According to ML-r²SCAN+rVV10, Hf–Al–O–N glass (31.4 at.% Hf, 5.5 at.% Al, 46.6 at.% O and 16.4 at.% N) (remark: a learned potential made the glass) has a mean coordination of the cations of 5.9.
At the ML-r2SCAN level, Nb3Gd12PO28 (C2/m) shows a cohesive energy of 6.9 eV/atom.